According to ML-r²SCAN, Nb$_{2}$N (space group P4$_{2}$/mnm) has a predicted electronic band gap of 0.00 eV.

According to ML-r²SCAN, Yb$_{2}$La$_{2}$MgO$_{7}$ (space group I4/mmm) has a predicted electronic band gap of 0.60 eV.

According to ML-r²SCAN, Ga$_{2}$AuCu$_{2}$ (space group Cmmm) has a predicted electronic band gap of 0.00 eV.

At the ML-r²SCAN level, SrMgZr2 (space group P4/mcc) shows a predicted electronic band gap of 0.00 eV.

At the ML-r²SCAN level, BaPbCu2Se2F2 (space group P4mm) shows a predicted electronic band gap of 1.23 eV.

At the ML-r2SCAN+rVV10 level, Ti$_{2}$AsS$_{10}$ (space group Cm) shows a predicted electronic band gap of 0.81 eV.

At the ML-r²SCAN level, NbTa$_{3}$O$_{6}$F$_{6}$ (space group Pm) shows a predicted electronic band gap of 0.00 eV.

At the ML-r²SCAN level, Al4Tl2Sb (space group P-1) shows a predicted electronic band gap of 0.00 eV.

According to ML-r2SCAN+rVV10, Zn$_{15}$FeSi$_{16}$Sb$_{16}$As$_{16}$ (space group P1) has a predicted electronic band gap of 0.33 eV.

At the ML-r²SCAN level, Tl$_{5}$Gd$_{3}$O$_{12}$ (space group P$\bar{4}$2m) shows a predicted electronic band gap of 0.69 eV.

At the ML-r²SCAN level, Sc5O2N3 (space group Immm) shows a predicted electronic band gap of 0.00 eV.

At the ML-r²SCAN level, TaPt2Sn (space group P63/mmc) shows a predicted electronic band gap of 0.00 eV.

According to ML-r²SCAN, Ni$_{15}$V$_{2}$Ce$_{3}$As$_{7}$ (space group P$\bar{3}$) has a predicted electronic band gap of 0.00 eV.

According to ML-r2SCAN+U+rVV10, Al$_{5}$Cu$_{5}$GeO$_{12}$ (space group Pm) has a predicted electronic band gap of 2.15 eV.

According to ML-r2SCAN+U, Ra6Ni7F26 (space group Immm) has a predicted electronic band gap of 4.85 eV.

According to ML-r2SCAN+U, CrNiY$_{2}$O$_{6}$ (space group P2$_{1}$/c) has a predicted electronic band gap of 0.53 eV.